Estimates for ideal, clean interfaces

hexagonal Ti(10-11) with a cubic PrCd(111) overlayer | ML-estimated r2SCAN+rVV10 | interfacial work of separation 2.66 J/m2
tetragonal SnO2(101) with a cubic Ni3Si(110) overlayer | ML-estimated r2SCAN+rVV10 (remark: this method failed a lab check: work of separation) | interfacial work of separation 2.45 J/m2